Estimated by a model fitted to DFT

## P63/m Nb3Se4(10-10) on Fm-3m NaH(100)
ML-estimated r²SCAN+rVV10 results
remark: this method failed a lab check: work of separation
ideal work of separation (W_sep): 1 J/m2

## Pbam Ru5Si3(010) on P4/mmm CoPt(100)
ML-estimated r²SCAN+rVV10 results
ideal work of separation (W_sep): 4.2 J/m2

## LaRh2 (100)/CoSi2 (110) junction
ML-estimated r²SCAN+rVV10 results
ideal work of separation (W_sep): 3.8 J/m2

## tetragonal ZrO2 (001)/Xe (110) junction
ML-estimated r²SCAN+rVV10 results
ideal work of separation (W_sep): 0.2 J/m2

## α-W (111)/K2O (111) junction
ML-estimated r²SCAN+rVV10 results
remark: this method failed a lab check: work of separation
ideal work of separation (W_sep): 2.2 J/m2

## TiSb2 (101)/AgAuF4 (100) junction
ML-estimated r²SCAN+rVV10 results
remark: this method failed a lab check: work of separation
ideal work of separation (W_sep): 2.7 J/m2

## Ni3Se2 (11-20)/GaSb (110) junction
ML-estimated r²SCAN+rVV10 results
remark: this method failed a lab check: work of separation
ideal work of separation (W_sep): 1.9 J/m2

## YAg (100)/NaHoS2 (10-14) junction
ML-estimated r²SCAN+rVV10 results
remark: this method failed a lab check: work of separation
ideal work of separation (W_sep): 1.5 J/m2